Surrogate-model predictions

ML-predicted r2SCAN+rVV10 run on I-42d CuInSe2(101) on Cccm SrGa2Te4(110) finished: work of separation = 0.5 J/m²
ML-predicted r2SCAN+rVV10 run on Pnnm Pd2B (110)/P-3m1 Ac2O3 (0001) junction (remark: this method failed a lab check: work of separation) finished: work of separation = 1.5 J/m²
ML-predicted r2SCAN+rVV10 run on P-3m1 CaCd2P2 (10-11)/Pnnm OsSb2 (010) junction finished: work of separation = 0.67 J/m²
ML-predicted r2SCAN+rVV10 run on Fm-3m DyH2 (111)/P-3m1 TiTe2 (0001) junction finished: work of separation = 1.37 J/m²
ML-predicted r2SCAN+rVV10 run on Fm-3m TiC (100)/Cmcm HfGe2 (021) junction finished: work of separation = 1.84 J/m²
ML-predicted r2SCAN+rVV10 run on Cmc21 K2Se3 (110)/Fm-3m NaI (100) junction finished: work of separation = 0.18 J/m²
ML-predicted r2SCAN+rVV10 run on I4/mmm NbGa3 (101)/P-3m1 Mg3Nb6O11 (10-10) junction (remark: this method failed a lab check: work of separation) finished: work of separation = 1.86 J/m²
ML-predicted r2SCAN+rVV10 run on Fm-3m CsF (100)/Fd-3m C (110) junction finished: work of separation = 0.31 J/m²
ML-predicted r2SCAN+rVV10 run on Pm-3m NdHg (110)/I4/mmm NbGa3 (112) junction finished: work of separation = 2.18 J/m²
ML-predicted r2SCAN+rVV10 run on P-3m1 TiTe2 (0001)/Fm-3m Yb (111) junction finished: work of separation = 1.9 J/m²
ML-predicted r2SCAN+rVV10 run on R-3m RbPrSe2 (0001)/F-43m SiC (110) junction finished: work of separation = 0.44 J/m²
ML-predicted r2SCAN+rVV10 run on Cmcm SrSn (111)/Pn-3m SiC2N4 (100) junction (remark: this method failed a lab check: work of separation) finished: work of separation = 0.9 J/m²
ML-predicted r2SCAN+rVV10 run on Mg-terminated KMgF3 (001) with a NiAl (110) overlayer (remark: this method failed a lab check: a work of adhesion's change between two substrates) finished: work of separation = 0.6 J/m²
ML-predicted r2SCAN+rVV10 run on P21/m ZrTe3 (001)/P6/mmm VB2 (10-11) junction finished: work of separation = 0.96 J/m²
ML-predicted r2SCAN+rVV10 run on I-4 BAsO4 (100)/Pn-3m Ag2O (100) junction finished: work of separation = 0.83 J/m²
ML-predicted r2SCAN+rVV10 run on RuAl(110) on La-ended La2SiO5(010) (X1 oxyorthosilicate structure) (remark: this method failed a lab check: a work of adhesion's change between two substrates) finished: work of separation = 1.19 J/m²
ML-predicted r2SCAN+rVV10 run on Fm-3m Ni (111)/Pm-3m MgAu (110) junction finished: work of separation = 2.92 J/m²
ML-predicted r2SCAN+rVV10 run on R-3 Mo3Te4(10-11) on Im-3m Na(110) finished: work of separation = 1.27 J/m²
ML-predicted r2SCAN+rVV10 run on Pm-3m TiRe(110) on C2/m Ga2O3(100) (remark: this method failed a lab check: work of separation) finished: work of separation = 1.56 J/m²
ML-predicted r2SCAN+rVV10 run on Pm-3m YPt3 (100)/R-3m KErTe2 (10-14) junction (remark: this method failed a lab check: work of separation) finished: work of separation = 1.71 J/m²
ML-predicted r2SCAN+rVV10 run on P63/mmc Mg (0001)/I41/a BaWO4 (112) junction (remark: this method failed a lab check: work of separation) finished: work of separation = 0.54 J/m²
ML-predicted r2SCAN+rVV10 run on Im-3m Fe (110)/Pm-3m TiRe (111) junction finished: work of separation = 4.41 J/m²
ML-predicted r2SCAN+rVV10 run on Pm-3m NbO (100)/P4/nmm LaOF (101) junction (remark: this method failed a lab check: work of separation) finished: work of separation = 1.1 J/m²
ML-predicted r2SCAN+rVV10 run on Fd-3m SrPd2 (111)/Fd-3m Ti2C (111) junction finished: work of separation = 2.8 J/m²